Learned estimates of DFT results for real and hypothetical materials (not simulated directly).

With ML-r2SCAN, we obtain for Ge2 Nb5 Ru6 Sr1(1 0 0) (Cc) a γ_surf of 1.72 J m⁻².
With ML-r²SCAN+rVV10, we obtain for Ba3 Ge1 Mg1 Np1 S10 Sc1 (P21/c) (calculated at 300 K) a kL (no isotope scattering) of 1.16 W/(m·K).